Surrogate-model predictions

1. InGaO3(0001) with a SrGd2O4(100) overlayer: estimated r2SCAN+rVV10 interface separation energy 2.1 J m-2
2. Fm-3m Al(110) on P6/mmm YGa2(0001): estimated r2SCAN+rVV10 interface separation energy 2.2 J m-2
3. Zn(0001) with a Ti6O(0001) overlayer: estimated r2SCAN+rVV10 interface separation energy 3.1 J m-2
4. YPd3(100) with an IrO2(110) overlayer: estimated r2SCAN+rVV10 interface separation energy 3.7 J m-2
5. rhombohedral LaAlO3(10-14) with a TbHg(110) overlayer: estimated r2SCAN+rVV10 (remark: this method failed a lab check: work of separation) interface separation energy 1.9 J m-2
6. Zr5Si3(10-10) with a HoHg(100) overlayer: estimated r2SCAN+rVV10 interface separation energy 3 J m-2
7. Cr(110)/SnO2(110) interface: estimated r2SCAN+rVV10 (remark: this method failed a lab check: a work of adhesion's change between two substrates) work of interfacial separation per unit area 2.9 J m-2
8. Ca2SnO4(010) with a BaSe(100) overlayer: estimated r2SCAN+rVV10 interface separation energy 0.9 J m-2
9. Ca(001)/zinc blende-structured BN(110) interface: estimated r2SCAN+rVV10 (remark: this method failed its lab check) work of interfacial separation per unit area 1.4 J m-2
10. NbGa3(112) with a LaPt2(110) overlayer: estimated r2SCAN+rVV10 interface separation energy 2.8 J m-2
11. Cu(110) with a Nb3Si(100) overlayer: estimated r2SCAN+rVV10 interface separation energy 3.7 J m-2
12. WS2(0001) with a Dy(10-11) overlayer: estimated r2SCAN+rVV10 (remark: this method failed a lab check: work of separation) interface separation energy 1.5 J m-2
13. P42/mnm CoGa3(100) on Pm-3m TiRu(100): estimated r2SCAN+rVV10 interface separation energy 4.4 J m-2
14. Hf5Si3(10-11) with a TaP(101) overlayer: estimated r2SCAN+rVV10 interface separation energy 3.2 J m-2
15. SiO2(100) (P41212) with a BeTe(110) overlayer: estimated r2SCAN+rVV10 interface separation energy 1.2 J m-2
16. TbZn(110) with a CoSi2(110) overlayer: estimated r2SCAN+rVV10 interface separation energy 3 J m-2
17. RuGe(100) with a BaTe(100) overlayer: estimated r2SCAN+rVV10 interface separation energy 1.5 J m-2
18. Ba5Ta4O15(0001) with a monoclinic MoO2(100) overlayer: estimated r2SCAN+rVV10 (remark: this method failed a lab check: work of separation) interface separation energy 0.6 J m-2
19. Ta4AlC3(0001) with a hexagonal Co(0001) overlayer: estimated r2SCAN+rVV10 interface separation energy 5.1 J m-2
20. Li3Sb(110) with a CuGaSe2(110) overlayer: estimated r2SCAN+rVV10 interface separation energy 0.7 J m-2
21. YAg(111) with a NdSe(100) overlayer: estimated r2SCAN+rVV10 interface separation energy 1.4 J m-2
22. Pt3Sn(111) on Ta3N5(110) (pseudobrookite structure): estimated r2SCAN+rVV10 (remark: this method failed its lab check) work of interfacial separation per unit area 1.6 J m-2
23. Li2PdO2(001) with a monoclinic Al2O3(100) overlayer: estimated r2SCAN+rVV10 interface separation energy 1.1 J m-2
24. Ni3P(110) with a Co2FeAl(100) overlayer: estimated r2SCAN+rVV10 interface separation energy 3.4 J m-2